Rough figures, taken from calculations and perturbed at random

4H-carborundum (No. 186), (Vac(C) + P(C)) complex by approximate HSE -> E(+2/+1) - E_VBM 1.16 eV
HfZrO4 (Pc), La on Zr's site next to La on Zr's site, an ordered alloy by approximate HSE (remark: La_Zr–La_Zr(+1) has rearranged away from the named sites; the host may rearrange around La_Zr–La_Zr(+1); a lower state of La_Zr–La_Zr(+1) may be missing; La_Zr–La_Zr(0) has rearranged away from the named sites; the host may rearrange around La_Zr–La_Zr(0)) -> E(+1/0) - E_VBM 0.31 eV
β-gallia, (Vac(O) + N(O)) complex by approximate HSE -> E(+1/−1) - E_VBM 3.78 eV
2H-molybdenum(IV) sulfide, (Ta(Mo) + N(S)) complex by approximate HSE -> E(0/−1) - E_VBM 0.33 eV
rhombohedral lanthanum aluminum oxide, (Vac(O) + Vac(Al)) complex by approximate HSE (remark: the host may rearrange around v_Al–v_O(+3); the host may rearrange around v_Al–v_O(+2)) -> E(+3/+2) - E_VBM 0.49 eV
zircon-type ZrSiO4, (N(O) + Al(Si)) complex by approximate HSE (remark: the host may rearrange around Al_Si–N_O(+2)) -> E(+2/−1) - E_VBM 2.61 eV
rutile (titania), (Nb(Ti) + F(O)) complex by approximate HSE (remark: sensitive to the host's soft mode) -> E(+2/+1) - E_VBM 2.78 eV
baddeleyite (zirconium oxide), (Y(Zr) + Cl(O)) complex by approximate HSE (remark: the host may rearrange around Cl_O–Y_Zr(+2)) -> E(+4/+2) - E_VBM 0.63 eV